Machine-learning estimates, not calculations

surrogate hybrid DFT (HSE06) predicts that substitutional beryllium on the carbon site complexed with substitutional aluminum on the silicon site in 3C-SiC [F-43m, #216] (remark: shallow levels aren't counted) has a transition level above valence band (-1/-2) of 1.77 eV.